Surrogate-model predictions

R-3m MoB2(10-11) on C2/m CoGe(110) by ML-estimated r2SCAN+rVV10 => work of separation 4.31 J m-2
Al(110) (Fm3̄m) on top of W₅Si₃(110) (I4/mcm) by ML-estimated r2SCAN+rVV10 => work of separation 3.31 J m-2
LaPt₂(110) (Fd3̄m) on top of ScPtSb(110) (F4̄3m) by ML-estimated r2SCAN+rVV10 (remark: this method failed a lab check: work of separation) => work of separation 2.27 J m-2
CuS₂(110) (Pa3̄) on top of NiGe(101) (Pnma) by ML-estimated r2SCAN+rVV10 => work of separation 1.67 J m-2
La₂Zr₂O₇(110) (Fd3̄m) on top of Bi₂S₃(100) (Pnma) by ML-estimated r2SCAN+rVV10 => work of separation 0.61 J m-2
I41md NbP(103) on Cmce BaB2Se6(001) by ML-estimated r2SCAN+rVV10 (remark: this method failed a lab check: work of separation) => work of separation 0.4 J m-2
PtCoO₂(112̄0) (R3̄m) on top of MgCN₂(011̄2) (R3̄m) by ML-estimated r2SCAN+rVV10 (remark: this method failed a lab check: work of separation) => work of separation 1.22 J m-2
TaAs(001) (I4₁md) on top of Nb₃Au(100) (Pm3̄n) by ML-estimated r2SCAN+rVV10 => work of separation 4.15 J m-2
Nb₃Se₄(101̄0) (P6₃/m) on top of Ca(100) (Fm3̄m) by ML-estimated r2SCAN+rVV10 => work of separation 1.52 J m-2
Sc₂C(011̄1) (P3̄m1) on top of Ti₅Si₄(100) (P4₁2₁2) by ML-estimated r2SCAN+rVV10 => work of separation 3.46 J m-2
CdTe(100) (F4̄3m) on top of Sr₄P₂O(001) (I4/mmm) by ML-estimated r2SCAN+rVV10 => work of separation 0.83 J m-2
Sb₂Te(0001) (P3̄m1) on top of ScAl₃(111) (Pm3̄m) by ML-estimated r2SCAN+rVV10 => work of separation 0.92 J m-2
NdOCl(001) (P4/nmm) on top of KI(100) (Fm3̄m) by ML-estimated r2SCAN+rVV10 => work of separation 0.17 J m-2
P4/mmm PdHg(101) on Im-3m W(110) by ML-estimated r2SCAN+rVV10 => work of separation 3.35 J m-2
Pd₃Te₂(010) (Cmcm) on top of KLuS₂(101̄1) (R3̄m) by ML-estimated r2SCAN+rVV10 (remark: this method failed a lab check: work of separation) => work of separation 0.84 J m-2
Ti₂AlN(0001) (P6₃/mmc) on top of Pt₃Ge(101) (I4/mcm) by ML-estimated r2SCAN+rVV10 => work of separation 5.14 J m-2
Cu₂ZnGeS₄(110) (I4̄2m) on top of MoO₃(100) (Pnma) by ML-estimated r2SCAN+rVV10 => work of separation 0.25 J m-2
WC(101̄0) (P6̄m2) on top of Ti₃AlC(110) (Pm3̄m) by ML-estimated r2SCAN+rVV10 => work of separation 5.35 J m-2
Fm-3m Pd(110) on P6/mmm LaCu2(0001) by ML-estimated r2SCAN+rVV10 => work of separation 4.2 J m-2
V₃Si(110) (Pm3̄n) on top of VIr₃(110) (Pm3̄m) by ML-estimated r2SCAN+rVV10 => work of separation 7.02 J m-2
Co(0001) (P6₃/mmc) on top of GaP(111)A (F4̄3m) by ML-estimated r2SCAN+rVV10 (remark: this method failed a lab check: work of separation) => work of separation 2.7 J m-2
Si(110) (Fd3̄m) on top of NaCl(100) (Fm3̄m) by ML-estimated r2SCAN+rVV10 => work of separation 0.19 J m-2
Fm-3m CaS(100) on P4/nmm SnO(001) by ML-estimated r2SCAN+rVV10 => work of separation 0.29 J m-2
AuSn(101̄0) (P6₃/mmc) on top of Li₂S(111) (Fm3̄m) by ML-estimated r2SCAN+rVV10 (remark: this method failed a lab check: work of separation) => work of separation 0.42 J m-2